Formula, Symmetry, Case, Method, Result
BaInNO, Pca21, -, ML-DFT (r2SCAN), mean lattice thermal conductivity with one isotope of each element at 300 K by the Boltzmann equation in r2SCAN 3.2 W/(m K)
Bi2Ca2O2Te3, C2/m, at 300 K, ML-r²SCAN+rVV10, isotopically pure lattice thermal conductivity 1.7 W/(m K)
GaI6In5, C2/m, at 300 K, ML-r²SCAN+rVV10, isotopically pure lattice thermal conductivity 0.4 W/(m K)
RhPo6Cl3, R-3c, -, ML-r²SCAN+rVV10, mean lattice thermal conductivity with one isotope of each element at 300 K by the Boltzmann equation in r2SCAN 1.2 W/(m K)
As3Ba3NbO, Pnma, at 300 K, ML-r²SCAN+rVV10, isotopically pure lattice thermal conductivity 2.1 W/(m K)
Cs2MgSnTe4, I-42m, -, ML-r²SCAN+rVV10, mean lattice thermal conductivity with one isotope of each element at 300 K by the Boltzmann equation in r2SCAN 1.1 W/(m K)
ordered Cd0.125Zn1.875TaN3, P1, -, ML-r²SCAN+rVV10, mean lattice thermal conductivity with one isotope of each element at 300 K by the Boltzmann equation in r2SCAN 18 W/(m K)
Ta2FeMoSe6, Pmma, at 300 K, ML-r²SCAN+rVV10, isotopically pure lattice thermal conductivity 10 W/(m K)
Cs2Pb(CO3)2, R-3m, -, ML-DFT (r2SCAN), mean lattice thermal conductivity with one isotope of each element at 300 K by the Boltzmann equation in r2SCAN 0.8 W/(m K)
Ca7Cd7P32Si14Sr5, I-4, -, ML-DFT (r2SCAN), mean lattice thermal conductivity with one isotope of each element at 300 K by the Boltzmann equation in r2SCAN 1.2 W/(m K)
MoTeSe, P-3m1, -, ML-r²SCAN+rVV10, mean lattice thermal conductivity with one isotope of each element at 300 K by the Boltzmann equation in r2SCAN 24 W/(m K)
Fe2GeMoO6, P1, at 300 K, ML-r²SCAN+U, isotopically pure lattice thermal conductivity 7 W/(m K)
Pb3Se4, P2, at 300 K, ML-r²SCAN+rVV10, isotopically pure lattice thermal conductivity 0.6 W/(m K)
Sc2Se4Zn, Fd-3m, -, ML-r²SCAN+rVV10, mean lattice thermal conductivity with one isotope of each element at 300 K by the Boltzmann equation in r2SCAN 7 W/(m K)
ordered Ag3AuTe1.75Se0.25, P1, at 300 K, ML-r²SCAN+rVV10, isotopically pure lattice thermal conductivity 0.29 W/(m K)
BrO10W3Y, P4bm, at 300 K, ML-DFT (r2SCAN), isotopically pure lattice thermal conductivity 2.3 W/(m K)
AgNa3S2, Ibam, at 300 K, ML-r²SCAN+rVV10, isotopically pure lattice thermal conductivity 1.9 W/(m K)
BiCl7Si, P21, at 300 K, ML-DFT (r2SCAN), isotopically pure lattice thermal conductivity 0.4 W/(m K)
K4Na2Be2S5, P3, at 300 K, ML-r²SCAN+rVV10, isotopically pure lattice thermal conductivity 1.4 W/(m K)
Ba4O6Ti, R-3c, temperature: 300, ML-DFT (r2SCAN), mean lattice thermal conductivity with one isotope of each element at 300 K by the Boltzmann equation in r2SCAN 2.0 W/(m K)
Ba3(GaO3)P, P63/mmc, -, ML-DFT (r2SCAN), mean lattice thermal conductivity with one isotope of each element at 300 K by the Boltzmann equation in r2SCAN 1.8 W/(m K)
RbNdO2, R3, at 300 K, ML-DFT (r2SCAN), isotopically pure lattice thermal conductivity 4 W/(m K)
HfOS, P63mc, -, ML-DFT (r2SCAN), mean lattice thermal conductivity with one isotope of each element at 300 K by the Boltzmann equation in r2SCAN 14 W/(m K)
Al2BeO6V, P21/c, at 300 K, ML-r²SCAN+U, isotopically pure lattice thermal conductivity 13 W/(m K)
ordered ScInTe0.5Se2.5, P3m1, at 300 K, ML-r²SCAN+rVV10, isotopically pure lattice thermal conductivity 5 W/(m K)
As4Ga3Sc, Pm, -, ML-r²SCAN+rVV10, mean lattice thermal conductivity with one isotope of each element at 300 K by the Boltzmann equation in r2SCAN 11 W/(m K)
BaMgTe2, I-42d, at 300 K, ML-r²SCAN+rVV10, isotopically pure lattice thermal conductivity 0.7 W/(m K)
Cs2Sn2Zn3, R-3m, at 300 K, ML-DFT (r2SCAN), isotopically pure lattice thermal conductivity 0.7 W/(m K)
Bi8Cs5Se17V, P1, temperature: 300, ML-r²SCAN+rVV10, mean lattice thermal conductivity with one isotope of each element at 300 K by the Boltzmann equation in r2SCAN 0.32 W/(m K)
LaNaPb2Se5Sn, R3m, at 300 K, ML-DFT (r2SCAN), isotopically pure lattice thermal conductivity 0.8 W/(m K)
CoPbV, F-43m, temperature: 300, ML-DFT (r2SCAN), mean lattice thermal conductivity with one isotope of each element at 300 K by the Boltzmann equation in r2SCAN 13 W/(m K)
BiGeTe3, P-31m, -, ML-r²SCAN+rVV10, mean lattice thermal conductivity with one isotope of each element at 300 K by the Boltzmann equation in r2SCAN 1.9 W/(m K)